compound, space group, theory, result
Sr36Ca9Mg6Zr5Sn24, "P4/mmm, no. 123", ML-r²SCAN, plasma frequency 1.1 eV
Cd2SiTe4, "I-42m, no. 121", ML-HSE06, predicted band gap 2.2 eV
MgCrF5, "P21/c, no. 14", ML-HSE06, predicted band gap 5.1 eV
GeTe, R-3m, ML-PBEsol + spin-orbit coupling, resistivity at 300 K 58 μΩ cm